TiPd5Al (P4/mmm) by ML-r²SCAN => energy of the lowest plasmon mode 10 eV
Ge2Pd3O8 (C2/m) by ML-HSE06 => estimated lowest direct bandgap 1.9 eV